- hexagonal Tb₃AgSiSe₇ (#173): ML-r2SCAN+rVV10, without spin-orbit coupling, over all directions me* 0.7 m_0
- tetragonal VGa₂S₃O (#107): ML-r2SCAN+U me* 0.7 m_0
- triclinic C₁₄H₁₁EuN₂O₁₁ (#2): ML-r2SCAN+rVV10 me* 24 m_0
- ScTi2O4 (Pnma): ML-r2SCAN+U me* 2.6 m_0
- CeNaCd2S4 (I-42m): ML-r2SCAN+rVV10 me* 0.6 m_0
- Cs2Rb3Na6Ag4As5 (Fm-3m): ML-r2SCAN+rVV10 me* 0.3 m_0
- monoclinic Fr₃K₃TlB₃Se₁₂ (#12): ML-r2SCAN+rVV10 me* 1.2 m_0
- Tl2PtI4 (P3m1): ML-r2SCAN+rVV10 me* 0.6 m_0
- CsTl2GeO3F (P1): ML-r²SCAN me* 0.7 m_0
- trigonal ZnGaON (#156): ML-HSE06 with spin-orbit coupling where it matters, over all directions me* 0.21 m_0
- tetragonal Cu₃VSe₄ (#82): ML-r²SCAN me* 2.2 m_0
- monoclinic TlNpP₂Se₇ (#5): ML-r2SCAN+rVV10 me* 1.9 m_0
- triclinic C₂H₅RbN₃O₃SbS₂ (#2): ML-r2SCAN+rVV10 me* 2.2 m_0
- Ba2MnNbCuF12 (P-1): ML-r2SCAN+U me* 24 m_0
- trigonal DyAl₂BiBr₁₂ (#149): ML-r2SCAN+rVV10 me* 4 m_0
- triclinic Nd₂CuTiO₆ (#2): ML-r2SCAN+U, over all directions me* 3 m_0